These calculated values have been blurred a little, so none is exact.

This section concerns Ge(001) with a ZrTe3 overlayer (remark: this method failed its lab check), whose electron barrier in approximate r2SCAN with HSE06 band edges is about 0.29 eV.
The approximate r²SCAN data give the segregation energy (from the interior of In0.25Ga0.75N) for Ga- or In-site B at the In0.25Ga0.75N-on-GaN(0001) interface (at a coverage of 0.71 × 10¹⁴ atoms cm⁻²) as 0.1 eV.
As for the 2D heterostructure HfS2/SnSe (remark: unreliable, as it has next to no gap), the electron barrier from the lower sheet into the upper with approximate r2SCAN+rVV10 with HSE06 band edges comes out at -0.70 eV.
If approximate r²SCAN is used for the C_O–Ge_In complex in bixbyite diindium trioxide (Ia-3, No. 206) (remark: the host may rearrange around C_O–Ge_In(+5); C_O–Ge_In(+5) may not be converged), the resulting metastable transition level above valence band (+5/+4) is about 1.3 eV.
The approximate r²SCAN result for the free energy of segregation to grain boundaries of tin in molybdenum at 900 K is -0.92 eV.
Using approximate PBE0, we find that the transition level above valence band (+2/+1) for the Al_Y–F_O complex in cubic yttrium sesquioxide (Ia-3, No. 206) is 1.1 eV.
Next is the O_N–P_Si complex in β-trisilicon tetranitride (remark: some electrons of O_N–P_Si(-4) may be the host's own; O_N–P_Si(-4) may not be converged), where approximate r²SCAN puts the transition level above valence band (-2/-4) at about 5.34 eV.
The approximate HSE06 + spin-orbit coupling hole barrier from the first layer into the second for the junction between Si1−xGex (x = 0.84375) and Si1−xGex (x = 0.21875) on Si(001) is about 0.69 eV.
System: Be on C's site next to Si on C's site in C (Fd-3m); functional: approximate HSE06; binding energy (positive if they attract) (Be_C(-1) + Si_C(0) → Be_C–Si_C(-1)): 0.1 eV.
Checked the approximate r2SCAN+rVV10 with HSE06 band edges valence offset (film less substrate) for Ba2ZnSb2(110)/AgGaSe2(101) and got about 0.78 eV.
